formula  method  predicted first layer's gap [eV]
In0.1875Ga0.8125As0.75P0.25–Zn0.3125Mg0.6875S0.8125Te0.1875 heterointerface on a (001) Ge substrate  ML-HSE06 with spin–orbit coupling  1.28
InAs0.125P0.4375Sb0.4375/Zn0.625Cd0.375Se on InP(001)  ML-HSE06 with spin–orbit coupling  0.427
InP0.0625As0.9375–In0.8125Al0.1875P0.75Sb0.25 heterointerface on a (001) InP substrate  ML-HSE06 with spin–orbit coupling  0.383
AlSb0.9375P0.0625–CdTe0.125Se0.875 heterointerface on a (110) InP substrate  ML-HSE06 with spin–orbit coupling  0.97
Ga0.3125In0.6875As–Al0.75Ga0.25As0.6875Sb0.3125 heterointerface on a (110) InP substrate  ML-HSE06 with spin–orbit coupling  0.501
GaAs–CdSe0.25S0.75 heterointerface on a (001) InP substrate  ML-HSE06 with spin–orbit coupling  0.71
GaP0.6875Sb0.3125/Zn0.875Mg0.125Se on Al0.1875Ga0.8125P(110)  ML-HSE06 with spin–orbit coupling  0.87
InP0.6875As0.3125–GaP heterointerface on a (001) GaAs substrate  ML-HSE06 with spin–orbit coupling  1.05
AlP0.25As0.75–GaP0.5625As0.4375 heterointerface on a (001) ZnSe substrate  ML-HSE06 with spin–orbit coupling  1.96
Ga0.8125Al0.1875N–In0.25Al0.3125Ga0.4375N heterointerface on a (10−10) Al0.5Ga0.5N substrate  ML-HSE06 with spin–orbit coupling  3.75
AlAs0.5625Sb0.4375/In0.4375Al0.5625As on In0.9375Ga0.0625P(001)  ML-HSE06 with spin–orbit coupling  1.54
Ga0.4375In0.5625As–MgTe heterointerface on a (001) CdSe substrate  ML-HSE06 with spin–orbit coupling  0.340
In0.0625Al0.8125Ga0.125As0.9375Sb0.0625–ZnTe0.375S0.625 heterointerface on a (001) AlAs0.8125P0.1875 substrate  ML-HSE06 with spin–orbit coupling  1.72
In0.6875Al0.3125As0.6875Sb0.3125–GaSb heterointerface on a (001) InP substrate  ML-HSE06 with spin–orbit coupling  0.67
Hg0.3125Cd0.6875S0.875Se0.125/AlAs0.625Sb0.375 on In0.5625Ga0.4375As(001)  ML-HSE06 with spin–orbit coupling  1.31
AlSb0.4375P0.5625–MgTe0.125S0.875 heterointerface on a (001) GaAs substrate  ML-HSE06 with spin–orbit coupling  1.32
Ga0.5In0.5Sb–AlSb0.75P0.25 heterointerface on a (001) InP0.8125Sb0.1875 substrate  ML-HSE06 with spin–orbit coupling  0.325
Zn0.75Mg0.25Se/Zn0.1875Mg0.8125S on Ge(110)  ML-HSE06 with spin–orbit coupling  2.54
AlP0.125As0.875–GaP0.625As0.375 heterointerface on a (001) GaAs substrate  ML-HSE06 with spin–orbit coupling  1.99
Ge–AlP0.6875As0.3125 heterointerface on a (001) Si0.75Ge0.25 substrate  ML-HSE06 with spin–orbit coupling  0.61
Ga0.0625In0.9375As–In0.5Al0.5As0.25P0.75 heterointerface on a (001) GaSb substrate  ML-HSE06 with spin–orbit coupling  0.247
In0.1875Al0.125Ga0.6875As0.5P0.5–Ga0.6875In0.3125P heterointerface on a (001) GaAs substrate  ML-HSE06 with spin–orbit coupling  1.79
Ga0.375In0.625Sb–In0.625Al0.1875Ga0.1875As0.5Sb0.5 heterointerface on a (001) InP substrate  ML-HSE06 with spin–orbit coupling  0.190
InAs–In0.4375Al0.5625As0.1875Sb0.8125 heterointerface on a (001) GaAs substrate  ML-HSE06 with spin–orbit coupling  0.343
Ga0.125Al0.875As–Ge0.34375Si0.65625 heterointerface on a (001) GaP substrate  ML-HSE06 with spin–orbit coupling  1.53
ZnS0.25Se0.5Te0.25/AlAs on InP(001)  ML-HSE06 with spin–orbit coupling  1.75
Al0.875In0.125P–AlP0.1875As0.8125 heterointerface on a (001) AlAs0.3125P0.6875 substrate  ML-HSE06 with spin–orbit coupling  2.21
Ge0.84375Si0.15625–Ge heterointerface on a (001) Zn0.625Mg0.375Se substrate  ML-HSE06 with spin–orbit coupling  0.68
Cd0.8125Mg0.1875Se/Al0.625Ga0.375Sb on InAs(110)  ML-HSE06 with spin–orbit coupling  1.74
Zn0.25Cd0.3125Mg0.4375S/GaAs0.5625Sb0.4375 on GaAs(001)  ML-HSE06 with spin–orbit coupling  3.25
InSb0.3125P0.6875–Zn0.875Hg0.125Se heterointerface on a (001) In0.375Al0.625As substrate  ML-HSE06 with spin–orbit coupling  0.55
GaSb0.5As0.5–GaAs heterointerface on a (001) InP substrate  ML-HSE06 with spin–orbit coupling  0.73